Surrogate-model predictions

Task: estimate the ML-predicted DFT-HSE06 result for the complex formed by N at an interstitial site and a substitutional Ag atom in Si.
Answer: pairing energy for neutral defects (isolated defects minus complex) 1.45 eV

Task: estimate the ML-estimated DFT-HSE06 result for Zr on Hf's site next to interstitial Hf in monoclinic HfO2 (P21/c).
Answer: pairing energy for neutral defects (isolated defects minus complex) 0.45 eV

Q: What does ML-DFT-HSE06 give for the complex formed by a substitutional Sc impurity at the Si site and a substitutional Ge impurity at the C site in 4H-CSi?
A: The pairing energy for Ge(C)^{0} + Sc(Si)^{0} → (Ge(C)–Sc(Si))^{0} (isolated defects minus complex) is 0.53 eV.

Q: What does ML-DFT-HSE06 give for the complex formed by Cr at an interstitial site and a substitutional Na impurity at the Zr site in HfO4Zr (Pc) (an ordered alloy)?
A: The pairing energy for Na(Zr)^{3-} + Cr(i)^{0} → (Na(Zr)–Cr(i))^{3-} (isolated defects minus complex) is 0.51 eV.